Machine-learning estimates, not calculations

According to estimated r²SCAN+rVV10, F-43m indium antimonide (110) covered by Fd-3m silicon (111) has a work of separation of 1.72 J/m².

At the estimated r²SCAN+rVV10 level, Pnma FeB(210) on Pm-3m LaZn(100) shows a work of separation of 2.72 J/m².

At the estimated r²SCAN+rVV10 level, I-42d silver gallium selenide (101) covered by I-42d magnesium germanium phosphide (101) shows a work of separation of 1.13 J/m².

At the estimated r²SCAN+rVV10 level, I-42d copper indium diselenide (101) covered by I-42d silver indium sulfide (101) shows a work of separation of 1.31 J/m².